interface of In0.1875Al0.125Ga0.6875As with InxGa1−xAs (x = 0.1875) (substrate: Ge(110))
functional: ML-HSE06 with spin–orbit coupling
remark: this method failed a lab check
conduction band step from In0.1875Al0.125Ga0.6875As to In0.1875Ga0.8125As: -0.14 eV

a-Y0.75Zr0.18Si0.07O1.625
functional: ML-r²SCAN+rVV10
remark: a learned potential made the glass
Young's modulus: 116 GPa